Estimates from a network trained on simulations for possibly hypothetical materials (not first-principles results)

ML-r2SCAN+rVV10 with HSE06 band edges run on CuZn(110) on CdF2(111) (fluorite structure) finished: electron barrier = 0.43 eV